Estimated by a model fitted to DFT

With ML-estimated r2SCAN+rVV10, we obtain for LaRh₂ (100) on top of BaSe₃ (001) (remark: this method failed a lab check: work of separation) a work of interfacial separation of 2.85 J/m2.
With ML-estimated r2SCAN+rVV10, we obtain for CrB₄ (001) on top of CaGa₄O₇ (100) (remark: this method failed a lab check: work of separation) a work of interfacial separation of 2.14 J/m2.